Estimates, from a fitted model

Actually the ML-estimated volume per atom of Al0.64In0.13B0.138Ga0.092N is 10.45 Å³.
By comparison, the ML-estimated volume per atom of Ga1 O2 Tl1 is 15.39 Å³ per atom.
pretty sure the ML-estimated mean atomic volume of Gd2 Li1 is 28.2 Å³
Update: As4 Er1 O12 Rb1 ML-estimated volume per atom V₀ is 14.42 Å³/atom.